Throughout this document, values are a machine-learned model's estimates of what the named functional would produce, not calculations or measurements. Some random noise has been added.

The impurity-modified work of separation for the CuAu(101)/cuprite-type Cu2O(111) junction incorporating 0.38 ML of O (remark: this method failed a lab check: a work of adhesion's change between two substrates), according to surrogate r2SCAN+rVV10, is about 1.2 J/m2.
The surrogate r2SCAN prediction for the relaxed work of separation (cost per unit area of detaching the film, with the impurity on the more favourable face) of Nb(110) on polar orthorhombic hafnia-type HfO2(210) with 7.9 Cl atoms per square nanometre trapped beneath the film (remark: not checked against measurements) is 0.4 J/m².
Our surrogate r2SCAN+rVV10 estimate of the relaxed separation work (lower of the values for leaving the impurity on the film or on the substrate) for the W(110)-on-HfN(110) (rock salt structure) interface carrying N at 0.58 monolayer coverage (remark: this method has passed no lab check, and failed one on pairs that react) is 3.72 J/m².
When Au(001) deposited over 9.1 Mn atoms per square nanometre on rock salt-type NaCl(110) (remark: this method failed a lab check: a work of adhesion's change between two substrates) is treated with surrogate r2SCAN+rVV10, the interfacial work of separation is 0.7 J/m².
Here the relaxed work of separation for the Bi(0001)/MnP-type NiGe(011) stack with F at a dose of 9.8e14 cm^-2 between the layers (remark: not checked against measurements) is given by surrogate r2SCAN as 0.3 J/m².
Evaluating the impurity-modified work of separation for the TiN(001)/C49-type TiSi2(111) interface after the addition of C at an areal density of 5.8 nm^-2 (remark: not checked against measurements) with surrogate r2SCAN gives 1.09 J/m².
